ML estimates for real and hypothetical materials (not calculations)

ML-HSE06 with spin–orbit coupling run on In0.0625Al0.5625Ga0.375As/In0.25Ga0.75As0.75P0.25 on Si0.15625Ge0.84375(001) (remark: this method failed a lab check) finished: valence band lineup (In0.0625Al0.5625Ga0.375As measured from In0.25Ga0.75As0.75P0.25) = -0.2 eV
ML-r²SCAN run on CuZr2N3 [Pnma] finished: modulus of rigidity = 95 GPa